According to ML-r²SCAN+rVV10 shifted to the HSE06 gap, RbKCa₂As₂ [P2₁] has a theoretical maximum power conversion efficiency of a 0.5 μm thick solar cell from direct absorption of 13.8 %.